ML-r2SCAN predicts that NaLuW2O8 (sodium lutetium tungsten oxide) [C2/c, #15] has an energy separation to the next conduction band of 0.04 eV.
ML-r²SCAN+rVV10 predicts that O18H16N2S4 [P2_1/c, #14] has an energy separation to the next conduction band of 0.51 eV.
ML-r2SCAN gives Ti9Ga7WO35 (titanium gallium tungsten oxide) [P2_1/c, #14] an energy separation to the next conduction band of 0.29 eV.
ML-r2SCAN gives WAg5O4N [Cmc2_1, #36] an energy separation to the next conduction band of 0.65 eV.
ML-r2SCAN gives RbSb(SO4)F2 [Pna21] an energy separation to the next conduction band of 0.00 eV.
ML-r²SCAN+rVV10 gives C13H9FN2O2 [P21] an energy separation to the next conduction band of 0.00 eV.
ML-r2SCAN gives LaSbO3 [R3m, #160] an energy separation to the next conduction band of 1.20 eV.
ML-r2SCAN predicts that Ga2BaGeO6 [C2/c, #15] has an energy separation to the next conduction band of 2.15 eV.
ML-r²SCAN+rVV10 predicts that Cs3PaTe8 (cesium protactinium telluride) [I-42m, #121] has an energy separation to the next conduction band of 0.02 eV.
ML-r²SCAN+rVV10 gives B14H13N3O3 [Cc] an energy separation to the next conduction band of 0.03 eV.
ML-r²SCAN+rVV10 predicts that Sc3InS6 (scandium indium sulfide) [Cmc2_1, #36] has an energy separation to the next conduction band of 0.05 eV.
ML-r²SCAN+rVV10 gives C9H14FN [P2_1, #4] an energy separation to the next conduction band of 0.02 eV.